ML estimates (not calculations).

Calculations on triclinic ZrSn2Ge6F24 [P-1] (300 K) with ML-r²SCAN+rVV10 yield a c-axis lattice thermal conductivity of 0.72 W/m·K.

Calculations on rhombohedral Zn2Ir3In [R-3m] with ML-DFT (r2SCAN) yield an Im ε_inter at ħω = 0.5 eV of 78.